Machine-learning estimates, not calculations

film of tetragonal CuGaS2 (110) on rhombohedral SrCeN2 (10-14) by estimated r2SCAN+rVV10 → work of separation W_sep 1.1 J m-2
film of Td-TaIrTe4 (001) on orthorhombic Rb2S3 (110) by estimated r2SCAN+rVV10 (remark: this method failed a lab check: work of separation) → work of separation W_sep 0.3 J m-2
P-3m1 TiTe2(0001) on P6/mmm AlB2(0001) by estimated r2SCAN+rVV10 → work of separation W_sep 0.6 J m-2
film of cubic InSb (100) on orthorhombic YF3 (010) by estimated r2SCAN+rVV10 → work of separation W_sep 0.3 J m-2